ML-r²SCAN with HSE06's shift predicts that amorphous 59Nb2O5·22.9Ta2O5·8.6Ga2O3·9.5TiO2 (remark: a learned potential made the glass; this method failed a lab check) has a predicted optical band gap (Tauc) of 4.24 eV.

ML-r²SCAN with HSE06's shift predicts that amorphous 94.2Bi2O3·5.8HfO2 (remark: a learned potential made the glass; this method failed a lab check) has a predicted optical band gap (Tauc) of 2.94 eV.

ML-r²SCAN with HSE06's shift predicts that amorphous 75Al2O3·25Ta2O5 (remark: a learned potential made the glass; this method failed a lab check) has a predicted optical band gap (Tauc) of 5.04 eV.

ML-r²SCAN with HSE06's shift predicts that a-Ge22Si30Se15S33 (remark: a learned potential made the glass; this method failed a lab check) has a predicted optical band gap (Tauc) of 1.49 eV.

ML-r²SCAN with HSE06's shift predicts that amorphous 45.8Nb2O5·37.4Al2O3·13.1WO3·3.7La2O3 (remark: a learned potential made the glass; this method failed a lab check) has a predicted optical band gap (Tauc) of 4.29 eV.

ML-r²SCAN with HSE06's shift predicts that a-Si0.53Zr0.47O0.938N0.708 (remark: a learned potential made the glass; this method failed a lab check) has a predicted optical band gap (Tauc) of 3.66 eV.

ML-r²SCAN with HSE06's shift predicts that a-In7Si19Te11Se63 (remark: a learned potential made the glass; this method failed a lab check) has a predicted optical band gap (Tauc) of 1.52 eV.

ML-r²SCAN with HSE06's shift predicts that amorphous 55SiO2·41BaO·4HfO2 (remark: a learned potential made the glass; this method failed a lab check) has a predicted optical band gap (Tauc) of 6.03 eV.

ML-r²SCAN with HSE06's shift predicts that a-Al0.93Si0.07O0.736N0.533 (remark: a learned potential made the glass; this method failed a lab check) has a predicted optical band gap (Tauc) of 4.44 eV.

ML-r²SCAN with HSE06's shift gives a-Ge18Sb41Se41 (remark: a learned potential made the glass; this method failed a lab check) a predicted optical band gap (Tauc) of 0.60 eV.

ML-r²SCAN with HSE06's shift predicts that amorphous 69SiO2·31TeO2 (remark: a learned potential made the glass; this method failed a lab check) has a predicted optical band gap (Tauc) of 4.07 eV.

ML-r²SCAN with HSE06's shift gives amorphous Hf59Al41 oxynitride with 37% N (remark: a learned potential made the glass; this method failed a lab check) a predicted optical band gap (Tauc) of 3.78 eV.

ML-r²SCAN with HSE06's shift predicts that amorphous 27.4B2O3·43.3SiO2·19.1GeO2·10.2WO3 (remark: a learned potential made the glass; this method failed a lab check) has a predicted optical band gap (Tauc) of 5.44 eV.

ML-r²SCAN with HSE06's shift predicts that amorphous Si72Y28 oxynitride with 50% N (remark: a learned potential made the glass; this method failed a lab check) has a predicted optical band gap (Tauc) of 4.62 eV.

ML-r²SCAN with HSE06's shift gives amorphous Si90La6Ba4 oxynitride with 62% N (remark: a learned potential made the glass; this method failed a lab check) a predicted optical band gap (Tauc) of 4.77 eV.

ML-r²SCAN with HSE06's shift predicts that a-Ge25Te23S52 (remark: a learned potential made the glass; this method failed a lab check) has a predicted optical band gap (Tauc) of 1.37 eV.

ML-r²SCAN with HSE06's shift gives amorphous Lu49Nb40Hf11 oxide (remark: a learned potential made the glass; this method failed a lab check) a predicted optical band gap (Tauc) of 4.45 eV.

ML-r²SCAN with HSE06's shift predicts that amorphous Si33Sn15Te52 (remark: a learned potential made the glass; this method failed a lab check) has a predicted optical band gap (Tauc) of 0.90 eV.

ML-r²SCAN with HSE06's shift gives amorphous 73.4SiO2·18.4B2O3·8.2Li2O (remark: a learned potential made the glass; this method failed a lab check) a predicted optical band gap (Tauc) of 7.67 eV.

ML-r²SCAN with HSE06's shift predicts that amorphous Si42Ge29W29 oxide (remark: a learned potential made the glass; this method failed a lab check) has a predicted optical band gap (Tauc) of 4.58 eV.

ML-r²SCAN with HSE06's shift predicts that amorphous 54.2SiO2·20.6K2O·16.8ZrO2·8.4P2O5 (remark: a learned potential made the glass; this method failed a lab check) has a predicted optical band gap (Tauc) of 5.93 eV.

ML-r²SCAN with HSE06's shift predicts that amorphous 59.1CaO·27.3SiO2·13.6Al2O3 (remark: a learned potential made the glass; this method failed a lab check) has a predicted optical band gap (Tauc) of 5.74 eV.

ML-r²SCAN with HSE06's shift gives amorphous 29Ta2O5·49SiO2·21.9TiO2 (remark: a learned potential made the glass; this method failed a lab check) a predicted optical band gap (Tauc) of 4.62 eV.

ML-r²SCAN with HSE06's shift predicts that amorphous Nb54Co46 oxynitride with 29% N (remark: a learned potential made the glass; this method failed a lab check) has a predicted optical band gap (Tauc) of 3.17 eV.